Surrogate-model predictions

Q: What does ML-HSE06 give for Sc on C's site next to Ti on Si's site in 4H-SiC (remark: shallow levels aren't counted)?
A: The transition level above valence band (0/-1) is 1.82 eV.